Surrogate-model predictions

{"formula": "antiperovskite Ti3AlN (100) on cubic Co2MnGa (100)", "xc": "ML-estimated r2SCAN+rVV10", "work of separation (WoS) [J m-2]": 5.38}
{"formula": "hexagonal Ru (0001) on hexagonal Ti5Si3 (0001)", "xc": "ML-estimated r2SCAN+rVV10", "work of separation (WoS) [J m-2]": 5.36}